Estimated by a model fitted to DFT

crystal; symmetry; case; theory; remark; result
HfZrO4; Pc; Cu on Hf's site next to Si on Zr's site, an ordered alloy; estimated HSE06; shallow levels aren't counted; transition level above valence band (-3/-5) 5.52 eV
monoclinic Ga2O3; -; lanthanum–aluminum complex (La_Ga–Al_Ga); ML-predicted HSE06; -; binding energy (positive if they attract) (Fermi level at mid-gap) 0.06 eV
zinc blende InP; -; lithium–gallium complex (Li_In–Ga_P); ML-HSE06; -; binding energy (positive if they attract) (Ga_P(+1) + Li_In(-2) → Ga_P–Li_In(-1)) 1.33 eV
molybdenite (MoS2); P6_3/mmc, hexagonal; tungsten–magnesium complex (W_Mo–Mg_Mo); estimated HSE06; -; binding energy (positive if they attract) (Fermi level at the conduction band's bottom) -0.06 eV
hafnium oxide (HfO2); Pca2_1, orthorhombic; interstitial silicon diffusion, polar orthorhombic, doubly positive; surrogate r²SCAN; -; migration barrier 1.78 eV
zinc blende ZnTe; -; tungsten–fluorine complex (W_Zn–F_Te); ML-predicted HSE06; shallow levels aren't counted; transition level above valence band (+1/-1) 1.49 eV
monoclinic ZrO2; -; iron–carbon complex (Fe_i–C_O); ML-HSE06; -; binding energy (positive if they attract) (C_O(+6) + Fe_i(+1) → C_O–Fe_i(+7)) -0.71 eV
wurtzite AlN; P6_3mc, hexagonal; niobium–germanium complex (Nb_Al–Ge_Al); estimated HSE06; shallow levels aren't counted; transition level above valence band (0/-1) 4.33 eV
wurtzite GaN; P63mc; C on Ga's site next to interstitial F; ML-estimated HSE06; -; binding energy (positive if they attract) (between neutral defects) 4.01 eV
h-BN; P63/mmc; C on B's site next to interstitial Li; ML-predicted HSE06; shallow levels aren't counted; transition level above valence band (+1/0) 3.39 eV
Ir; Fm-3m, cubic; migration of the In_Ir–V_Ir pair, fcc; ML-predicted r²SCAN; -; migration barrier 2.66 eV
zinc blende SiGe; -; cobalt–barium complex (Co_i–Ba_Ge), alloy with ordered site occupancy; ML-HSE06; -; binding energy (positive if they attract) (Ba_Ge(-1) + Co_i(+1) → Ba_Ge–Co_i(0)) 0.91 eV
TiO2; P42/mnm; Fe migration by the interstitial mechanism, rutile, charge +4; ML-r²SCAN; -; migration barrier 1.51 eV
rutile SnO2; P42/mnm; Ta on Sn's site next to Ta on Sn's site; surrogate HSE06; -; binding energy (positive if they attract) (Fermi level at the conduction band's bottom) -0.21 eV
corundum (Al2O3); -; silicon–lithium complex (Si_O–Li_Al); ML-estimated HSE06; shallow levels aren't counted; transition level above valence band (-2/-3) 5.39 eV
bixbyite In2O3; -; zinc–beryllium complex (Zn_In–Be_In); surrogate HSE06; shallow levels aren't counted; transition level above valence band (+2/+1) 0.3 eV